Output of a DFT surrogate for real and hypothetical materials:

ML-r²SCAN+rVV10 run on ZnPt₂BrCl₃ (#1) finished: formation enthalpy = -0.7 eV/atom
ML-r²SCAN+U run on Zn₃Si₂Ge₃SO₁₄ (#5) finished: formation enthalpy = -2.0 eV/atom
ML-r²SCAN+rVV10 run on Al₇Te₂₁MoP₄Au₁₉ (#59) finished: formation enthalpy = -0.2 eV/atom
ML-r2SCAN run on Sc₃IrAg (#64) finished: formation enthalpy = -0.6 eV/atom
ML-r2SCAN run on Ta₂Pd₂La (#127) finished: formation enthalpy = -0.3 eV/atom
ML-r2SCAN run on Co₆YB₂ (#71) finished: formation enthalpy = -0.2 eV/atom
ML-r2SCAN run on VCoN (#62) finished: formation enthalpy = -0.7 eV/atom
ML-r²SCAN+rVV10 run on Sr₅Ga₂P₆ (#55) finished: formation enthalpy = -1.1 eV/atom
ML-r2SCAN run on CaAc₂In (#123) finished: formation enthalpy = -0.3 eV/atom
ML-r2SCAN run on Ba3MgGe2O8 (C2/c) finished: formation enthalpy = -2.7 eV/atom
ML-r²SCAN+rVV10 run on AlPSe₄ (#88) finished: formation enthalpy = -0.4 eV/atom
ML-r2SCAN run on Tm₂MgC (#166) finished: formation enthalpy = -0.4 eV/atom